Properties predicted by machine learning for known or invented materials (not calculations).

[ML-r2SCAN with HSE06 band edges] LaZn5 on Ge(110) (remark: this method failed a lab check): Ec − EF at the interface = 0.51 eV
[ML-r2SCAN with HSE06 band edges] Mg2Cu/AlN (000-1) interface (remark: this method failed a lab check): Ec − EF at the interface = 2.01 eV
[ML-r2SCAN with HSE06 band edges] MgIr2 on Si(001), with segregated Sb (remark: this method failed a lab check): Ec − EF at the interface = 0.48 eV
[ML-r2SCAN with HSE06 band edges] Y5Ge3/Si (110) interface (remark: this method failed a lab check): Ec − EF at the interface = 0.32 eV
[ML-r2SCAN with HSE06 band edges] InBi/ZnO (10-10) interface (remark: this method failed a lab check): Ec − EF at the interface = 0.02 eV
[ML-r2SCAN with HSE06 band edges] Gd3Si5/GaP (001) interface (remark: this method failed a lab check; 4f levels left out): Ec − EF at the interface = 0.93 eV
[ML-r2SCAN with HSE06 band edges] LaIr5/4H-SiC (0001) interface (remark: this method failed a lab check): Ec − EF at the interface = 1.37 eV
[ML-r2SCAN with HSE06 band edges] LaCu2/c-BN (110) interface (remark: this method failed a lab check): Ec − EF at the interface = 2.31 eV
[ML-r2SCAN with HSE06 band edges] Lu3Si5 on 3C-SiC(110) (remark: this method failed a lab check): Ec − EF at the interface = 0.54 eV
[ML-r2SCAN with HSE06 band edges] ErZn12/Ge (110) interface (remark: this method failed a lab check; 4f levels left out): Ec − EF at the interface = 0.50 eV
[ML-r2SCAN with HSE06 band edges] Hf4CuSi4 on 4H-SiC(000-1) (remark: this method failed a lab check): Ec − EF at the interface = 1.17 eV
[ML-r2SCAN with HSE06 band edges] ErGa3/AlGaAs2 (001) interface (remark: this method failed a lab check; 4f levels left out): Ec − EF at the interface = 0.67 eV